{"compound": "monoclinic Ba2 S6 Sc1 Zr1", "space_group": "P21/c", "system": "neutral S monovacancy", "method": "ML-r2SCAN", "change in net spin moment caused by a single vacancy [Bohr magnetons]": -0.045}
{"compound": "orthorhombic Ba4 Hf2 Sb9 Sn3", "space_group": "Pmn21", "method": "ML-r2SCAN+rVV10", "cohesive energy per atom [eV/atom]": 3.95}
{"compound": "monoclinic Ca5 Mg6", "space_group": "C2/m", "method": "ML-r2SCAN", "root-mean-square Fermi velocity [×10⁵ m/s]": 5.04}
{"compound": "monoclinic As1 Np1 O4", "space_group": "P21/c", "method": "ML-r2SCAN+U", "volume magnetization μ_0M [T]": 0.459}
{"compound": "monoclinic C8 Ca5 Cr2 Sc4", "space_group": "C2/m", "method": "ML-r2SCAN", "volume magnetization μ_0M [T]": 0.024}
{"compound": "Cs2NaCeF6", "space_group": "Fm-3m", "method": "ML-r2SCAN+U and HSE06", "frequency ω of the strongest infrared-active mode [1/cm]": 307}
{"compound": "tetragonal Cd2 Fe1 Ni1 Sc4 Zn2", "space_group": "P4/mmm", "method": "ML-r2SCAN", "bandwidth of hyperbolic dispersion [eV]": 0.000}
{"compound": "tetragonal Hg1 K2 Se4 Sn1", "space_group": "I-42m", "system": "300 K", "method": "ML-r2SCAN", "lattice heat diffusivity [mm²/s]": 0.54}